Surrogate-model predictions

FeSi (110) [P2_13] on top of In4Te3 (010) [Pnnm] | ML-r²SCAN+rVV10 | work of separation per unit area: 1.21 J/m^2
CaSO4 (100) [Cmcm] on top of InSe (0001) [P6_3/mmc] | ML-r²SCAN+rVV10 | work of separation per unit area: 0.21 J/m^2
I4/mmm TiAl3(112) on Pm-3m NbIr3(110) | ML-r²SCAN+rVV10 | work of separation per unit area: 5.08 J/m^2
Ag (110) [Fm-3m] on top of BaMoO3 (110) [Pm-3m] | ML-r²SCAN+rVV10 | work of separation per unit area: 1.02 J/m^2
I4/mmm Pt2Si(100) on Pm-3m RuAl(110) | ML-r²SCAN+rVV10 | work of separation per unit area: 3.64 J/m^2
GaAs (100) [F-43m] on top of IrP3 (100) [Im-3] | ML-r²SCAN+rVV10 | work of separation per unit area: 1.73 J/m^2
Cmce Ga(100) on I41/amd Mo2N(100) | ML-r²SCAN+rVV10 | work of separation per unit area: 2.63 J/m^2
Ir3Si (101) [I4/mcm] on top of RuO2 (101) [P4_2/mnm] | ML-r²SCAN+rVV10 | work of separation per unit area: 2.7 J/m^2